Neural-network predictions for materials that may not exist.

ML-r²SCAN+rVV10 predicts that BiCrSe3 in P21/m has an average electron effective mass of 0.8 m0.